These calculated values have been blurred a little, so none is exact

| crystal | system | theory | result |
|---|---|---|---|
| Hf0.5Zr0.5O2 in hafnia's polar orthorhombic form, with Hf and Zr in alternate (001) planes | W replacing a Hf atom beside La replacing a Zr atom | approximate HSE06 | transition level above valence band (+2/+1) 0.16 eV |
| wurtzite GaN | Li on the Ga site paired with S replacing a N atom | approximate HSE06 | transition level above valence band (0/-1) 1.38 eV |